Surrogate-model predictions

4H-SiC, Sc_Si-Mn_i pair by ML-HSE06 → binding energy (positive if they attract) (Sc_Si(-1) + Mn_i(0) → Sc_Si–Mn_i(-1)) 0.58 eV
ZrO2 (P21/c), vacancy-mediated Ga diffusion, monoclinic, on O's site, paired with a vacancy of O, charge -1 by surrogate r2SCAN → migration barrier 2.84 eV
2H-WS2, first-neighbour pair formed by C substituting for S and Ti occupying one W site by ML-HSE06 → neutral complex dissociation energy 0.3 eV
HfO2 (Pca21), first-neighbour pair formed by P occupying one O site and substitutional Lu on the Hf site by estimated HSE06 → charge-neutral pair binding energy 2.45 eV
Hf0.5Zr0.5O2 in hafnia's polar orthorhombic form, with Hf and Zr in alternate (001) planes, complex of the Ti-on-Hf substitution and the Sr_Hf substitutional defect at nearest-neighbour separation by ML-estimated HSE06 → binding energy for Sr_Hf(+1) + Ti_Hf(0) → Sr_Hf–Ti_Hf(+1) 0.64 eV
β-Si3N4, Be replacing a Si atom paired with an O atom at an interstitial site by ML-HSE06 → fixed-charge binding energy (q = -4) -1.53 eV
wurtzite GaN, Mg_Ga-H_i complex by ML-estimated HSE06 → binding energy (attraction positive) for Mg_Ga(-1) + H_i(+1) → Mg_Ga–H_i(0) 1.12 eV
zinc-blende GaAs (F-43m), hafnium replacing a gallium atom next to substitutional lithium on the gallium sublattice by ML-estimated HSE06 → binding energy (positive if they attract) (between neutral defects) 1.69 eV
NiSi2, Li_Si + V_Si complex, fluorite-type by ML-r2SCAN → long-range migration barrier 1.83 eV
BeO (P63mc), interstitial As atoms carrying total charge +3, wurtzite by ML-estimated HSE06 → migration barrier 1.98 eV
silicon, substitutional N impurity paired with an interstitial vanadium atom by estimated hybrid DFT (HSE06) → binding energy for N_Si^{0} + vanadium_i^{+} -> (N_Si–vanadium_i)^{+} (positive = bound) 1.89 eV
zinc-blende SiGe (F-43m), As substituting for Si directly beside Bi substituting for Si, an ordered alloy by estimated HSE06 (remark: shallow levels aren't counted) → +2/0 level, VBM-referenced 0.75 eV
β-Ga2O3, complex of Cl replacing an O atom and interstitial Cr by ML-predicted HSE06 → reaction energy gain for Cl_O(+1) + Cr_i(+1) → Cl_O–Cr_i(+2) -0.51 eV
ZnS, F(i), q = +1, zinc-blende by ML-predicted HSE06 → migration barrier 1.67 eV
bixbyite In2O3, complex of Zn on the In sublattice and one Ag atom in place of a host In atom at nearest-neighbour separation by estimated HSE06 → binding energy of the -1 complex 0.54 eV
CuAu-I ordered InGaAs2 (P-4m2), C_As-Si_As pair, an ordered alloy by ML-estimated HSE06 → binding energy (positive if they attract) (Fermi level at the conduction band's bottom) -0.26 eV